Machine-learning estimates, not calculations

## zinc-blende GaP, one Na atom in place of a host Ga atom in the first coordination shell of one Si atom in place of a host P atom
surrogate HSE06 results
remark: shallow levels aren't counted
thermodynamic charge transition level (+2/+1) from the valence band: 0.06 eV